Estimates for ideal, clean interfaces

Task: estimate the ML-predicted r2SCAN+rVV10 result for P3112 V6C5(0001) on Pnma Cr3C(010).
Answer: work of separation 6.7 J/m²